Approximate values: calculated results with some random noise added.

Using approximate DFT (r2SCAN), we find that the E(Ga site, bulk GaN) − E(main interface site) for Fe in place of Ga or In at the interface of In0.25Ga0.75N on GaN(0001) (2.85×10¹⁴ per cm²) (remark: a nearly equal site gives another shift) is 0.1 eV.
Approximate DFT (r2SCAN) puts the energy change on moving the impurity from the main interface site to a substitutional site in the first silicon atomic layer for Zn in place of Ge or Si at the interface of Ge on Si(111) (1.95×10¹⁴ per cm²) at about 0.52 eV.
Q: What is the approximate hybrid DFT (HSE06) E(Ge site, interior of Ge) − E(main interface site) for the Si0.5Ge0.5/Ge(001) heterojunction with an interfacial Ge or Si atom replaced by Al (1.55 x 10^14 cm^-2) (remark: the alloy is an ordered stand-in)? A: -0.1 eV.
The approximate DFT (r2SCAN) data give the E(Ge site, interior of Ge) − E(main interface site) for Be in place of Ge or Si at the interface of Si0.5Ge0.5 on Ge(001) (1.55×10¹⁴ per cm²) (remark: the alloy is an ordered stand-in) as -0.09 eV.
When thallium substituted for germanium or silicon at the interface of Ge grown on Si(111) (1.95 x 10^14 cm^-2) is treated with approximate DFT (r2SCAN), the energy change on moving the impurity from the main interface site to a substitutional site in the first germanium atomic layer is about 0.1 eV.
For the substitutional impurity energy in the third atomic plane of germanium, referenced to the principal interface site of the Si0.5Ge0.5/Ge(001) heterojunction with an interfacial Ge or Si atom replaced by Al (1.55 x 10^14 cm^-2) (remark: the alloy is an ordered stand-in), approximate DFT (r2SCAN) yields about 0.01 eV.
If approximate DFT (r2SCAN) is used for substitutional Cd on the Al or Ga site at the Al0.5Ga0.5As/GaAs(001) heterointerface (1.56 x 10^14 cm^-2), the resulting E(Ga site, bulk Al0.5Ga0.5As) − E(main interface site) is 0.02 eV.
Estimated energy of the impurity replacing In in the third atomic layer of InP with respect to the main interface site for substitutional Si on the Al or In site at the In0.5Al0.5As/InP(001) heterointerface (1.43 x 10^14 cm^-2) (approximate DFT (r2SCAN)): 0.0 eV.
Question: For selenium substituted for germanium or silicon at the interface of Ge grown on Si(110) (1.59 x 10^14 cm^-2), what is the E(Ge site, interior of Ge) − E(main interface site) in approximate DFT (r2SCAN)? Answer: -0.03 eV.
Note on Sn in place of Ga or In at the interface of In0.25Ga0.75N on GaN(0001) (2.85×10¹⁴ per cm²): E(Ga site, bulk GaN) − E(main interface site) with approximate DFT (r2SCAN) is about 0.3 eV.
[approximate hybrid DFT (HSE06)] The E(Ge site, bulk Si0.5Ge0.5) − E(main interface site) for selenium occupying Ge or Si lattice sites at the interface of Si0.5Ge0.5 on (001)-oriented silicon (1.69 x 10^14 cm^-2) (remark: the alloy is an ordered stand-in) is 0.05 eV.
For sulfur occupying the silicon site at the interface of GaP grown on (001)-oriented silicon (1.69 x 10^14 cm^-2), the approximate DFT (r2SCAN) energy at the substitutional site in the seventh Si atomic layer relative to the main interface site is 0.25 eV.
Approximate hybrid DFT (HSE06) | sulfur occupying Ge or Si lattice sites at the interface of Si0.5Ge0.5 on (001)-oriented silicon (1.69 x 10^14 cm^-2) (remark: the alloy is an ordered stand-in) | energy change on moving the impurity from the main interface site to a substitutional site in the first silicon atomic layer | 0.0 eV
